Machine-learning estimates, not calculations

Crystal, Theory, Remark, Work of separation per unit area [J/m^2]
Pnma TiSi(110) on Pm-3m K3AuO(110), ML-r²SCAN+rVV10, this method failed a lab check: work of separation, 2.01
rhombohedral Ba2NF(10-14) with an orthorhombic Cr3C2(001) overlayer, ML-r²SCAN+rVV10, this method failed a lab check: work of separation, 1.88